Machine-learning estimates, not calculations

surrogate r²SCAN predicts that vacancy-mediated Ta diffusion on the C sublattice in 3C-silicon carbide (F$\bar{4}$3m) (1- charge state) has a migration barrier of 4.96 eV.

ML-estimated HSE gives interstitial Ge next to interstitial K in diamond-cubic Ge (Fd-3m) (remark: shallow levels aren't counted) a (3+/+) defect level above the top of the valence band of 0.11 eV.

ML-estimated HSE predicts that a Sn atom occupying a Hf lattice site adjacent to a Lu atom occupying a Hf lattice site in monoclinic hafnium oxide (P2$_{1}$/c) has an E$_{b}$ ((Lu$_\text{Hf}$-Sn$_\text{Hf}$)$^{+}$ formed from Lu$_\text{Hf}^{+}$ + Sn$_\text{Hf}^{0}$, positive means attraction) of 0.16 eV.

ML-estimated HSE predicts that Co in an interstitial position adjacent to a Sb atom occupying a Ge lattice site in rutile germanium dioxide has an E$_{b}$ ((Sb$_\text{Ge}$-Co$_\text{i}$)$^{4+}$ formed from Sb$_\text{Ge}^{+}$ + Co$_\text{i}^{3+}$, positive means attraction) of -1.3 eV.

estimated HSE gives a Sc atom occupying an In lattice site adjacent to a P atom occupying an In lattice site in bixbyite indium oxide (remark: shallow levels aren't counted) a (2+/0) defect level above the top of the valence band of 2.57 eV.

ML-estimated HSE predicts that Fe in an interstitial position adjacent to substitutional Ag in Si (silicon) has an E$_{b}$ ((Ag$_\text{Si}$-Fe$_\text{i}$)$^{0}$ formed from Ag$_\text{Si}^{0}$ + Fe$_\text{i}^{0}$, positive means attraction) of 1.07 eV.